Approximate values from a learned model for real and hypothetical materials (not calculations):

Task: estimate the ML-r2SCAN+rVV10 result for TiTe2 (titanium telluride) [P6_3mc, No. 186].
Answer: C13 12 GPa

Task: estimate the ML-r2SCAN+U result for MgV3Si2O8 [C2/c].
Answer: C13 108 GPa

Task: estimate the ML-r2SCAN+U result for Cu2CrF7 (copper chromium fluoride) [P-42m, No. 111].
Answer: C13 67 GPa

Task: estimate the ML-r2SCAN+rVV10 result for ordered Hf4Zn0.25Hg0.75Ag [P31m, No. 157].
Answer: C13 73 GPa